BiPt$_9$Y$_2$ [P4/mmm, tetragonal] | ML-r2SCAN | elastic modulus c$_{13}$: 153 GPa
Ac$_6$Ge$_2$S$_{14}$Zn [P3, trigonal] | ML-r2SCAN | elastic modulus c$_{13}$: 43 GPa
Sb$_3$Sn [P2/m, monoclinic] | ML-r2SCAN+rVV10 | elastic modulus c$_{13}$: 29 GPa
Y9In2Sn4Te7 [Cmcm] | ML-r2SCAN+rVV10 | elastic modulus c$_{13}$: 37 GPa
PdS$_2$Sc$_4$ [Cmcm, orthorhombic] | ML-r2SCAN | elastic modulus c$_{13}$: 64 GPa
AsSZr [Immm, orthorhombic] | ML-r2SCAN | elastic modulus c$_{13}$: 66 GPa
AsBaCaMgSb [Cmc2$_1$, orthorhombic] | ML-r2SCAN+rVV10 | elastic modulus c$_{13}$: 25 GPa
PdSe$_2$Tl$_2$Zn [Pmm2, orthorhombic] | ML-r2SCAN | elastic modulus c$_{13}$: 28 GPa
Ag$_3$BiRh$_4$ [Ama2, orthorhombic] | ML-r2SCAN | elastic modulus c$_{13}$: 119 GPa
NbIr4 [I4/m] | ML-r2SCAN | elastic modulus c$_{13}$: 230 GPa
LuO$_3$Tm [Pnma, orthorhombic] | ML-r2SCAN | elastic modulus c$_{13}$: 116 GPa
HfZr2Ag3 [Ima2] | ML-r2SCAN | elastic modulus c$_{13}$: 78 GPa
CrGa$_9$Hf$_2$ [P4/mmm, tetragonal] | ML-r2SCAN | elastic modulus c$_{13}$: 71 GPa
InO$_3$Pr [R$\bar{3}$c, rhombohedral] | ML-r2SCAN+U | elastic modulus c$_{13}$: 110 GPa
CaGaPtSr [R3m, rhombohedral] | ML-r2SCAN+rVV10 | elastic modulus c$_{13}$: 17 GPa
AgLaO$_4$Sr$_2$ [P2/m, monoclinic] | ML-r2SCAN+rVV10 | elastic modulus c$_{13}$: 57 GPa